Estimates, from a fitted model

# ML-estimated enthalpy of formation [eV per atom]; ML-estimated Knoop hardness [GPa]; ML-estimated thermal conductivity κ [W/(cm K)]
NaHgI3 = -0.75 0.433 0.00306
Ge5Zr6 = -0.96 8.5 0.106
In4Te5 = -0.41 1.49 0.0178
In2GeBr2 (R-3m, no. 166) = -0.60 0.97 0.0069
YSI = -2.09 1.69 0.0226
Cu2NiGeS4 (I-42m) = -0.44 3.47 0.0302
MoBa5O8 (P2_1/c, no. 14) = -2.86 4.72 0.0119
Pd3Ni = -0.04 1.41 0.84
Gd4As3 = -1.45 3.73 0.0209
Ar2CeFe3 = -0.27 4.28 0.072
K2Cd3Ag12Sn3Se16 = -0.43 1.16 0.00287
Tl3GeCl7 = -1.12 0.64 0.00373
Tb2.7Dy0.3Se4 = -2.10 2.90 0.0192
AlF4 = -3.28 4.50 0.101
Na0.9K0.1IO3 = -1.00 1.98 0.0109
ZrBi3BO8 = -2.13 4.96 0.0124
SrH2SO5 = -1.98 1.91 0.0135
KScMnI3Br3 = -1.51 0.88 0.0075
Hf2InGe2PO12 = -2.70 8.6 0.0306
Ge2Ir = -0.29 6.2 0.180
Nd3In2Cl3O6 = -2.86 3.62 0.0267
Y2AlTlSn2Se9 = -1.09 2.22 0.0055
V8Pt7 = -0.43 4.93 0.279
NbAl0.5Cu1.5 = -0.22 10.5 0.160